Machine-learning estimates, not calculations

ML-predicted HSE gives the complex formed by a manganese dopant on a silicon site and a silicon monovacancy (Mn_Si–V_Si) in sinoite (Si₂N₂O) a complex binding energy for (Mn_Si-V_Si)× from Mn_Si× + V_Si× (energy released on pairing) of 1.31 eV.

ML-estimated HSE predicts that the complex formed by a tantalum dopant on a hafnium site and a silicon monovacancy (Ta_Hf–V_Si) in zircon-type HfSiO₄ (remark: shallow levels aren't counted) has a transition level ε(-4/-5) measured from the VBM of 7.11 eV.

estimated HSE predicts that the complex formed by a tin dopant on a zirconium site and chromium at an interstitial site (Sn_Zr–Crᵢ) in monoclinic ZrO₂ has a complex binding energy for (Sn_Zr-Crᵢ)• from Sn_Zr× + Crᵢ• (energy released on pairing) of 0.3 eV.

ML-estimated HSE gives C on O's site next to interstitial N in α-Al2O3 (space group R-3c) a complex binding energy for (C_O-Nᵢ)••••• from C_O••• + Nᵢ•• (energy released on pairing) of 2.01 eV.

estimated r²SCAN gives diffusion of interstitial ruthenium in zincblende CdTe (q = +1) a migration barrier of 0.66 eV.

ML-HSE predicts that the complex formed by an antimony dopant on a gallium site and manganese at an interstitial site (Sb_Ga–Mnᵢ) in wurtzite GaN has a complex binding energy for (Sb_Ga-Mnᵢ)•• from Sb_Ga•• + Mnᵢ× (energy released on pairing) of 0.01 eV.

estimated HSE predicts that Fe migration by the interstitial mechanism in C (space group Fd-3m) (diamond-cubic, charge +2) has a migration barrier of 2.11 eV.

ML-r²SCAN gives diffusion of interstitial molybdenum in wurtzite ZnO (q = +2) a migration barrier of 1 eV.